Approximate values: calculated results with some random noise added.

In the case of lead in nickel at 900 K, the minimum segregation energy from approximate r2SCAN meta-GGA is about -1.73 eV.
Turning to F migration by the vacancy mechanism in In2O3 (Ia-3, bixbyite, on O's site, paired with a vacancy of O, charge +3) (remark: The guest and the vacancy have formal charges of one sign, so they may repel, and be kept together only by the definition), the approximate HSE06 hybrid DFT 3D migration energy barrier E_m amounts to about 0.4 eV.
For a system consisting of Y on Al's site next to a vacancy of Al in α-Al2O3 (R-3c) (remark: Y_Al–v_Al can rearrange into a lower defect), the approximate HSE06 hybrid DFT metastable (2-/-) thermodynamic transition level below the conduction band edge is 6.23 eV.
Turning to the fluorine-nitrogen pair (F_{O}–N_{O}) in rutile SnO2 (remark: F_O–N_O(+5) may not be converged; the host may rearrange around F_O–N_O(+5)), the approximate HSE06 hybrid DFT metastable (4+/5+) thermodynamic transition level below the conduction band edge amounts to 2.00 eV.
If approximate r2SCAN+rVV10 with HSE06 band edges is used for rhombohedral Ga2O3(10-11) covered by cubic V3Sn(100) (remark: this method failed a lab check: a barrier's change between two metals on one substrate), the resulting p-type Schottky barrier height is 4.34 eV.
In approximate HSE06 hybrid DFT, the energy barrier for migration along [0 1 0] associated with F migration by the interstitial mechanism in ZrSiO4 (I41/amd, zircon-type, charge +1) (remark: At the highest saddle the closed shell isn't the lowest electronic state) is about 2.2 eV.
Approximate HSE06 hybrid DFT predicts the (2-/-) thermodynamic transition level above the valence band edge for C on O's site next to a vacancy of O in α-Al2O3 (R-3c) (remark: the host may rearrange around C_O–v_O(-2)) to be 5.1 eV.
With exchange and correlation described by approximate r2SCAN+rVV10 with HSE06 band edges, the conduction-band edge of LaOBr above that of PbClF for tetragonal LaOBr(001) deposited on tetragonal PbClF(001) is about 1.5 eV.
If approximate r2SCAN+rVV10 with HSE06 band edges is used for chalcopyrite ZnSnSb2(110) covered by B2 ErMg(110) (remark: this method failed a lab check: a barrier's change between two metals on one substrate; 4f levels left out), the resulting p-type Schottky barrier height is -0.2 eV.
